bilayer SbAsO3 by ML-r2SCAN+rVV10 (remark: this method failed a lab check) → work of separation 0.36 J/m²
bilayer Mg2Tl2S5 by ML-r2SCAN+rVV10 (remark: this method failed a lab check) → work of separation 0.32 J/m²
bilayer ZrTaS$_{4}$ by ML-r2SCAN+rVV10 (remark: this method failed a lab check) → work of separation 0.32 J/m²
bilayer NbS$_{2}$Br$_{2}$ by ML-r2SCAN+rVV10 (remark: this method failed a lab check) → work of separation 0.22 J/m²
bilayer Ge$_{2}$As$_{2}$Te$_{5}$ by ML-r2SCAN+rVV10 (remark: this method failed a lab check) → work of separation 0.35 J/m²
bilayer Ag$_{2}$WS$_{4}$ by ML-r2SCAN+rVV10 (remark: this method failed a lab check) → work of separation 0.23 J/m²
bilayer AgBiP$_{2}$Se$_{6}$ by ML-r2SCAN+rVV10 (remark: this method failed a lab check) → work of separation 0.26 J/m²
bilayer Si2S5 by ML-r2SCAN+rVV10 (remark: this method failed a lab check) → work of separation 0.23 J/m²
bilayer NbNi$_{2}$Se$_{2}$ by ML-r2SCAN+rVV10 (remark: this method failed a lab check) → work of separation 0.38 J/m²
bilayer Bi$_{2}$S$_{2}$Se by ML-r2SCAN+rVV10 (remark: this method failed a lab check) → work of separation 0.28 J/m²
bilayer Bi2TeSe2 by ML-r2SCAN+rVV10 (remark: this method failed a lab check) → work of separation 0.29 J/m²
bilayer Nb$_{3}$SeCl$_{7}$ by ML-r2SCAN+rVV10 (remark: this method failed a lab check) → work of separation 0.24 J/m²
bilayer TaIrS4 by ML-r2SCAN+rVV10 (remark: this method failed a lab check) → work of separation 0.34 J/m²
bilayer ZrTe$_{3}$ by ML-r2SCAN+rVV10 (remark: this method failed a lab check) → work of separation 0.38 J/m²
bilayer Mg(OH)$_{2}$ by ML-r2SCAN+rVV10 (remark: this method failed a lab check) → work of separation 0.55 J/m²
bilayer Al$_{2}$Ge$_{2}$O$_{5}$(OH)$_{4}$ by ML-r2SCAN+rVV10 (remark: this method failed a lab check) → work of separation 0.40 J/m²